crystal	symmetry	theory	valence-band hole effective mass [mₑ]
C5H9SbO6Ta	P-1	ML-r2SCAN+rVV10	5.9
CuPt2P4	P2/m	ML-r²SCAN	0.42
Cs4K2SnPb3Br14	R-3m	ML-r2SCAN+rVV10	0.72
CsGd(IO3)4	Cc	ML-r2SCAN+rVV10	6.1
PbPuMn2O8	C2/m	ML-r²SCAN	2.42
Rb3Mg2I2Cl5	P-1	ML-r2SCAN+rVV10	3.3
Al3NbO6	P1	ML-r²SCAN	3.23
Co3Ti(AsO4)4	Pm	ML-r2SCAN+U	9.1
La2NaGaTe5	Cmc21	ML-r2SCAN+rVV10	0.75
BaCr2RuO6	Cmcm	ML-r2SCAN+U	4.0
MnCr6Si2As6O24	Pm	ML-r2SCAN+U	11.7
ErSeI	Pnma	ML-r2SCAN+rVV10	0.71
RbNaCoMnSe3	P21/m	ML-r²SCAN	3.5
Cd5(HPO4)2(PO4)2·4H2O	C2/c	ML-r2SCAN+U	8.4
MgAl2Si2O8	I4/mmm	ML-r2SCAN+rVV10	3.18
CsRbAg2Se2	P4mm	ML-r2SCAN+rVV10	0.80